# Output of a DFT surrogate for known or invented materials

With ML-r2SCAN+rVV10 with HSE06 band edges, we obtain for Fd-3m ZrW2(111) on P-62m SrAs(10-10) (remark: this method failed a lab check) an electron barrier of -0.02 eV. Calculations on Pm-3m HoTl(100) on P21/c As2Se3(010) with ML-r2SCAN+rVV10 with HSE06 band edges (remark: this method failed a lab check; 4f levels left out) yield an electron barrier of 1.19 eV.